# Approximate values from a learned model for materials that may not exist (not simulated directly)

ML-HSE06 + spin-orbit coupling gives the AlGaSb (Al fraction 0.25)/indium phosphide interface grown on InAs(110) (remark: this method failed a lab check) a valence band offset of Al₀.₂₅Ga₀.₇₅Sb with respect to InP of 0.8 eV.
ML-HSE06 + spin-orbit coupling predicts that MgS/GaAs0.75P0.25 on AlAs(001) (remark: this method failed a lab check) has a valence band offset of MgS with respect to GaAs₀.₇₅P₀.₂₅ of -2.4 eV.